Machine-learning estimates, not calculations

Formula; Functional; Remark; Work of separation [J m⁻²]
Pmmn Ag3Sn (100) on a P63/mmc Nb2AlC (0001) substrate; ML-predicted r2SCAN+rVV10; -; 3.66
F-43m CuI (100) on a Fm-3m NaBr (100) substrate; ML-predicted r2SCAN+rVV10; -; 0.26
I4/mmm Na2HgO2 (001) on a P21/m TiS3 (10-1) substrate; ML-predicted r2SCAN+rVV10; -; 0.34
TiO2-terminated BaTiO3 (001)/Zr (0001) interface; ML-predicted r2SCAN+rVV10; this method failed a lab check: a work of adhesion's change between two substrates; 3.29
P6/mmm NbB2 (0001) on an I41/amd MoB (001) substrate; ML-predicted r2SCAN+rVV10; -; 5.74
Pm-3m VTc (100) on a P6/mmm LaGa2 (0001) substrate; ML-predicted r2SCAN+rVV10; -; 4.18
R-3m SrNiF6 (11-20) on a F-43m ScPdSb (100) substrate; ML-predicted r2SCAN+rVV10; -; 2.53
P42/mnm RuO2 (110) on a Fm-3m ThN (111) substrate; ML-predicted r2SCAN+rVV10; -; 5.76
Im-3m Nb(100) on P42/mnm SnO2(100); ML-predicted r2SCAN+rVV10; this method failed a lab check: work of separation; 4.13
P63/mmc Re(10-11) on R-3m CaCN2(01-12); ML-predicted r2SCAN+rVV10; this method failed a lab check: work of separation; 1.19
I4/mmm MoSi2(001) on Cmce Ga(001); ML-predicted r2SCAN+rVV10; -; 1.79
Fd-3m MgCu2 (110) on a F-43m ZnTe (110) substrate; ML-predicted r2SCAN+rVV10; this method failed a lab check: work of separation; 1.4